{"compound": "Ca2Co3Cu2B4", "space_group": "P3221, #154", "method": "ML-r2SCAN", "interband ε2 (1.5 eV)": 21}
{"compound": "Pd3Ag2", "space_group": "R-3m, #166", "method": "ML-r2SCAN", "interband ε2 (1.5 eV)": 20}
{"compound": "LiV3Zn3In2O10", "space_group": "C2/m, #12", "method": "ML-r2SCAN", "interband ε2 (1.5 eV)": 1.3}
{"compound": "ZnGa7Ni10Mo2", "space_group": "R3m, #160", "method": "ML-r2SCAN", "interband ε2 (1.5 eV)": 23}